Surrogate-model predictions

Pm-3m RbHgF3(100)/F-43m InSb(110) interface by estimated r²SCAN+rVV10 -> interface separation energy 1.4 J/m^2
Fm-3m PbF2(111)/P-3m1 CaO2H2(0001) interface by estimated r²SCAN+rVV10 -> interface separation energy 0.4 J/m^2
I41/amd Sn(100)/R-3m PdCoO2(0001) interface by estimated r²SCAN+rVV10 -> interface separation energy 3.8 J/m^2
P213 PdGa(110)/P3221 SiO2(10-11) interface by estimated r²SCAN+rVV10 (remark: this method failed a lab check: work of separation) -> interface separation energy 1.7 J/m^2
P213 PtAl(100)/Pm-3m TmAu(100) interface by estimated r²SCAN+rVV10 -> interface separation energy 3.4 J/m^2
interface between Sb(0001) and ZnF2(110) by estimated r²SCAN+rVV10 (remark: this method failed a lab check: a work of adhesion's change between two substrates) -> work of interfacial separation per unit area 0.3 J/m^2
interface between Zn(0001) and BeO(10−10) by estimated r²SCAN+rVV10 (remark: this method failed a lab check: a work of adhesion's change between two substrates) -> work of interfacial separation per unit area 0.4 J/m^2
Cmcm LaRh(111)/I41md TaP(001) interface by estimated r²SCAN+rVV10 -> interface separation energy 3.3 J/m^2
R-3m Pt2Te3(0001) on F-43m AlAs(111)A by estimated r²SCAN+rVV10 (remark: this method failed a lab check: work of separation) -> interface separation energy 0.6 J/m^2
Pnma Nb2C(100)/C2/c GdNbO4(110) interface by estimated r²SCAN+rVV10 (remark: this method failed a lab check: work of separation) -> interface separation energy 2 J/m^2
Fm-3m Ni(110) on P63/mmc NbSe2(0001) by estimated r²SCAN+rVV10 -> interface separation energy 2 J/m^2
P-3m1 Co2AlSi2(0001)/Fm-3m AgBr(100) interface by estimated r²SCAN+rVV10 (remark: this method failed a lab check: work of separation) -> interface separation energy 1.1 J/m^2